Surrogate-model predictions

| Crystal | Functional | Work of separation [J/m²] |
|---|---|---|
| film of rhombohedral Bi4Se3(0001) on cubic ZrMo2(110) | ML-estimated r²SCAN+rVV10 | 2.9 |